{"formula": "amorphous Nb0.7Ti0.3O2.35 on GaN", "xc": "ML-r2SCAN with hybrid band edges", "remark": "a learned potential made the glass; this method failed a lab check", "electron barrier [eV]": 0.75}